Estimates, from a fitted model

For each compound: ML-estimated fundamental gap [eV]; ML-estimated volume per atom [Å³ per atom]; ML-estimated thermal conductivity k [W/mK]; ML-estimated Debye temperature θ_D [K]; ML-estimated shear modulus [gigapascals]
As0.2P0.8 0.28, 20.0, 11, 290, 23.4
NiPbS3 0.71, 20.1, 1.6, 220, 23.4
KCa2V3O10 2.9, 14.86, 2.2, 380, 26.9
Ca2Sc0.94Al0.06SbO6 3.9, 12.10, 4.1, 590, 89
RbNaPt2O3 1.2, 16.44, 2.6, 230, 26.5
NaErP0.5As1.5S6 2.3, 22.8, 0.9, 240, 16.3
Lu2Si1.4Ge0.6O7 6.3, 11.91, 3.4, 480, 77
Sr1.85Ca0.15CrO4 0.54, 13.05, 2.4, 470, 66
Re2H6Pb0.25Ba0.75SeN2S10 1.8, 19.14, 1.2, 200, 9.4
SrY1.2In0.8Se4 2.2, 27.1, 1.0, 220, 23.9
K2Mg(SnS3)2 2.6, 26.8, 1.0, 220, 12.5
Ga1.1Fe0.9O3 2.3, 10.29, 9, 580, 84
Na2Bi8Se13 0.49, 27.9, 0.69, 170, 18.3
Ba0.004Ca0.046ScCuO2 3.9, 12.93, 5.1, 450, 48.5
AgCrTe2 0.04, 25.0, 0.64, 140, 18.1
KNbMoO6 3.3, 15.10, 1.9, 340, 29.3
cubic GaAs0.59P0.41 (F-43m) 1.9, 21.6, 19, 370, 50
W3O8F8 (C2/c) 3.8, 14.80, 1.7, 210, 15.0
Na2Mo3S3O16 3.1, 13.86, 1.9, 330, 19.9
Ag3SbTe0.6S2.4 1.5, 23.0, 0.22, 130, 7.9
Gd2HfO5 5.2, 14.67, 3.6, 380, 66
Ti0.75Ge0.25O2 3.2, 10.58, 4.5, 670, 85
Sn0.56Ca0.44Se 1.2, 27.0, 1.1, 240, 25.5
Cd1.25Ca0.75NF 2.7, 14.84, 2.8, 350, 44.9